Estimated by a model fitted to DFT

{"compound": "alpha-quartz SiO2", "space_group": "P3221", "system": "oxygen vacancy beside zinc in place of one silicon atom", "method": "ML-predicted HSE06", "remark": "shallow levels aren't counted", "transition level above valence band (-1/-2) [eV]": 5.16}
{"compound": "hexagonal La2O3", "system": "complex of C substituting for La and Cu on the La site", "method": "surrogate HSE06", "remark": "shallow levels aren't counted", "transition level for -5/-7 relative to the VBM [eV]": 4.69}
{"compound": "4H-SiC", "system": "nearest-neighbour pair of an interstitial Li atom and the Li interstitial", "method": "ML-HSE06", "remark": "shallow levels aren't counted", "transition level above valence band (+2/0) [eV]": 2.33}
{"compound": "rutile TiO2", "space_group": "P42/mnm", "system": "single N interstitial and substitutional C on the O site side by side", "method": "ML-estimated HSE06", "remark": "shallow levels aren't counted", "transition level above valence band (+8/+7) [eV]": 0.77}
{"compound": "HfO2", "space_group": "Pca21", "system": "N_O-V_Hf pair", "method": "ML-predicted HSE06", "remark": "shallow levels aren't counted", "thermodynamic charge transition level (-3/-5) from the valence band [eV]": 3.08}
{"compound": "zinc-blende ZnSe", "system": "Al occupying one Zn site adjacent to one B atom in place of a host Zn atom", "method": "ML-HSE06", "remark": "shallow levels aren't counted", "transition level above valence band (+2/0) [eV]": 2.03}
{"compound": "diamond cubic silicon", "system": "complex of the Co interstitial and the vanadium interstitial", "method": "surrogate HSE06", "remark": "shallow levels aren't counted", "(+/0) thermodynamic transition level above the valence band edge [eV]": 0.75}
{"compound": "bixbyite In2O3", "space_group": "Ia-3", "system": "one Be atom in place of a host In atom with the O interstitial as its nearest neighbour", "method": "surrogate HSE06", "remark": "shallow levels aren't counted", "transition level above valence band (0/-1) [eV]": 1.77}